Estimates, from a fitted model

# ML-estimated enthalpy of formation from the elements [eV atom⁻¹]; ML-estimated thermal conductivity [W/(cm K)]; ML-estimated volume per atom V₀ [Å³ per atom]; ML-estimated H_V [GPa]; ML-estimated Debye characteristic temperature [K]
Tm2FeSe4 is -1.56, 0.017, 25.0, 2.72, 220
Se2Au is -0.05, 0.025, 23.1, 1.35, 170
BrOTb is -3.27, 0.031, 20.0, 2.82, 240
Eu6Ga2FeP7 is -1.18, 0.016, 23.8, 4.63, 270
Li3Hg2 is -0.36, 0.40, 18.06, 0.76, 180
FeSb is -0.08, 0.056, 17.70, 4.76, 320
Ag2SiF6 (P321, trigonal) is -2.43, 0.010, 13.06, 1.81, 210
In1.53Au0.47Se2.8 is -0.51, 0.010, 27.3, 1.77, 170
CaCd2Ga3Cl15 is -1.56, 0.0075, 28.1, 0.98, 170
LaAgSn is -0.64, 0.021, 26.3, 2.18, 250
Li3La2H6I3O6 is -1.90, 0.014, 15.97, 1.81, 230
KHgCl3 is -1.40, 0.0051, 28.2, 0.341, 160
CoMo2 is 0.01, 0.19, 13.85, 9.5, 440
Re0.2Mo0.8O3 is -1.86, 0.034, 14.69, 4.05, 310
YFe3Te3RhS3 is -0.74, 0.014, 20.3, 2.69, 240
EuBr2 is -2.38, 0.010, 31.8, 0.68, 160
CuPS is -0.29, 0.044, 17.54, 4.39, 350
K1.8Cu0.2S5 is -0.67, 0.012, 26.1, 1.17, 220
Zn7P10 is -0.33, 0.032, 18.13, 6.3, 400
Ni2VAs is -0.40, 0.060, 12.35, 5.1, 300
MnPb is 0.04, 0.080, 21.3, 1.75, 180
Au3Ni is 0.04, 0.9, 15.36, 1.94, 200
CdSeO4 is -1.09, 0.038, 13.36, 2.59, 310
Rb2PdP2Br10 is -0.93, 0.0063, 33.0, 0.84, 120
CsPO3 is -2.58, 0.015, 18.75, 2.21, 230
NaH2IS (Cmcm, orthorhombic) is -0.67, 0.011, 24.2, 0.60, 150
Tl8SnTe6 is -0.30, 0.0038, 32.4, 0.95, 120
Na6CaO4 is -1.80, 0.042, 14.30, 2.56, 490
EuOF is -3.81, 0.046, 13.79, 6.5, 360
SeSb0.15 is -0.05, 0.009, 28.0, 0.62, 160
BaP2S6 is -0.91, 0.014, 25.0, 1.72, 220
NaAgS is -0.70, 0.009, 20.1, 0.61, 250